Estimates, from a fitted model

For each compound: ML-estimated bulk modulus [GPa]; ML-estimated total thermal conductivity [W/(cm K)]
GdPd3B0.396Si0.044 | 146 0.159
Co1.8Mg0.2SiO4 | 151 0.0351
LaHO2 | 78 0.0401
SnIr3 | 276 0.136
Ba2Yb2Mn4BiSb6 | 44.0 0.0118
Nb2.76W0.24Sn0.9 | 172 0.074
CaMn(AsSe4)2 | 28.4 0.0115
LaFeCO | 114 0.053
Ba1.92Nd0.04Ce0.04MgSi0.12Ge1.88O7 | 85 0.0194
Ti3Al2ZnO | 146 0.0453
Dy5Sn4Pd2 | 80 0.066
IrSO4 | 64 0.085
MoC | 351 1.30
Ga11H17C4 | 22.7 0.0390
Ni0.05Fe0.2TiS2 | 77 0.0164
GdSbO4 | 147 0.057
CoOF (P4/nmm) | 79 0.100
ScCr | 85 0.222
Fe2InO (P63/mmc) | 104 0.067
NaNiPO4 | 79 0.0381
Ba2Cr4FeCo2Se12 | 47.4 0.0102
Nb7O6N3 | 255 0.191
YbPt0.06As0.94 | 82 0.0206
SrB | 37.5 0.119
TiHO | 159 0.104
Te4As4W5 (I4/m) | 62 0.0403
Zn0.8Mg0.2C2O6 | 31.5 0.0344
Cs3Nb5O14 (Pbam) | 77 0.0141
Al1.96Pr0.04O3 | 224 0.137
Sm1.4Bi0.6Ir2O7 | 188 0.0278
Er2Os2O7 | 198 0.0353
YBi2SbSe3S | 45.9 0.0065